Formula  Functional  Remark  Predicted Tauc gap [eV]
amorphous Si0.36Zr0.27Ti0.2Ge0.17O2  ML-r2SCAN with HSE06's shift  a learned potential made the glass; this method failed a lab check  4.64
amorphous Ag38La42Sb8Te12  ML-r2SCAN with HSE06's shift  a learned potential made the glass; this method failed a lab check  1.90
amorphous Zr73La27 oxynitride with 50% N  ML-r2SCAN with HSE06's shift  a learned potential made the glass; this method failed a lab check  2.99
amorphous As22Sb15Se63  ML-r2SCAN with HSE06's shift  a learned potential made the glass; this method failed a lab check  1.45
amorphous Hf68Zr20Al12 oxide  ML-r2SCAN with HSE06's shift  a learned potential made the glass; this method failed a lab check  5.36
amorphous Si0.6B0.4OxNy (N/(N+O) = 0.13)  ML-r2SCAN with HSE06's shift  a learned potential made the glass; this method failed a lab check  6.10
amorphous P2O5-ZrO2-TiO2 (28.2 mol% P2O5 and 16.7 mol% TiO2, balance ZrO2)  ML-r2SCAN with HSE06's shift  a learned potential made the glass; this method failed a lab check  4.53
amorphous As8Se65Si27  ML-r2SCAN with HSE06's shift  a learned potential made the glass; this method failed a lab check  2.21
amorphous As22Al24Ti39Si15  ML-r2SCAN with HSE06's shift  a learned potential made the glass; this method failed a lab check  2.67
amorphous Bi5Se21Te74  ML-r2SCAN with HSE06's shift  a learned potential made the glass; this method failed a lab check  0.58
amorphous Te0.54Zn0.32Zr0.14OxNy (N/(N+O) = 0.5)  ML-r2SCAN with HSE06's shift  a learned potential made the glass; this method failed a lab check  2.64
amorphous Ta69Al22Ge9 oxide  ML-r2SCAN with HSE06's shift  a learned potential made the glass; this method failed a lab check  4.81